{"formula": "RuK₂Br₂Cl₄", "sg": "Fmmm, No. 69", "xc": "ML-r2SCAN+SOC", "valence-band spin-splitting constant [eV Å]": 0.0000}
{"formula": "GaCsTeSO₈", "sg": "P1̄, No. 2", "xc": "ML-r2SCAN+SOC", "valence-band spin-splitting constant [eV Å]": 0.0000}
{"formula": "HAs₃O₈", "sg": "P2₁/c, No. 14", "xc": "ML-r2SCAN+SOC", "valence-band spin-splitting constant [eV Å]": 0.0000}
{"formula": "KVO₈I₂", "sg": "P1̄, No. 2", "xc": "ML-r2SCAN+SOC", "valence-band spin-splitting constant [eV Å]": 0.0000}